Estimates, from a fitted model

For each compound: ML-estimated band gap [electron-volts]; ML-estimated coefficient of thermal conductivity [W/(m K)]; ML-estimated Debye θ [K]; ML-estimated polycrystalline bulk modulus [GPa]; ML-estimated atomic volume Ω [Å³ per atom]
Mn0.96Fe0.04Se, 2.87 3.37 214 48.8 23.6
K4Rb9(SbS3)4, 2.71 0.66 162 15.8 33.2
BBi3TeS9, 1.24 0.69 184 30.0 24.3
Si(TeO3)2, 4.58 3.19 332 40.0 13.86
Pmn21 Cu2CdSi0.25Ge0.75S4, 2.13 1.58 300 81 19.67
MgNi2S3, 0.76 3.04 361 85 15.62
Al0.95In0.05N (P63mc, no. 186), 5.41 32.5 877 201 10.69
CuEr0.7Al1.3O4, 2.28 4.56 556 174 10.05
EuSe0.7S0.3, 1.93 2.43 236 53 28.8
Y2O6S0.85W0.15, 5.24 3.55 445 125 12.35
Ca3SnSb2O8, 3.43 1.59 357 71 14.80
HfNF, 3.33 6.2 416 182 12.24
SnSbAlS4, 1.82 1.01 233 22.8 24.8
Tl2SeS3, 1.69 0.61 152 22.1 26.4
TeS4N4, 2.16 2.00 190 13.0 19.27
RbB9ZnO15, 5.77 4.10 505 57 11.30
AsCs3O13W3, 3.47 1.11 251 51 16.97
HSc(SeO3)2, 5.26 2.03 305 34.0 13.75
In0.1Ga0.9P, 2.24 23.9 420 84 20.8
Si15N, 0.80 16.8 569 94 19.07
Ru0.97Ir0.03Se2, 0.84 9.5 398 155 17.34
P4Bi3, 0.39 4.28 196 41.2 25.0
Ir0.67O0.1S1.9, 1.38 7.9 359 119 16.53
InAsS3, 1.98 1.11 222 31.4 22.6